Estimated by a model fitted to DFT

formula  functional  remark  work of interfacial separation [J/m²]
cubic MgPd (111) deposited on fcc Ni (100)  surrogate r2SCAN+rVV10  -  3.21
cubic DyH2 (111) deposited on tetragonal Sn (110)  surrogate r2SCAN+rVV10  -  1.32
cubic NaF (100) deposited on orthorhombic BiF3 (100)  surrogate r2SCAN+rVV10  -  0.58
Im-3m Mo(110) on Fm-3m NaH(100)  surrogate r2SCAN+rVV10  this method failed a lab check: work of separation  1.11
Pnma GdGaO3(110) on R-3m B6O(0001)  surrogate r2SCAN+rVV10  -  3.03
Imma BaAg2(011) on P63/mmc V2AlC(0001)  surrogate r2SCAN+rVV10  -  2.1
P63/mmc Cd(0001) on R-3 SbI3(0001)  surrogate r2SCAN+rVV10  this method failed a lab check: work of separation  0.35
hexagonal Hf5Si3 (10-10) deposited on rhombohedral RbPrSe2 (10-14)  surrogate r2SCAN+rVV10  this method failed a lab check: work of separation  1.42
Fm-3m ThGe(100) on Fm-3m Rh(100)  surrogate r2SCAN+rVV10  -  4.1
cubic Ge (111) deposited on cubic BeS (110)  surrogate r2SCAN+rVV10  -  0.7
hexagonal YCu5 (11-21) deposited on hexagonal ScB2 (0001)  surrogate r2SCAN+rVV10  -  4.56
I4/mmm Gd2BiO2(001) on Fm-3m Al(100)  surrogate r2SCAN+rVV10  -  2.23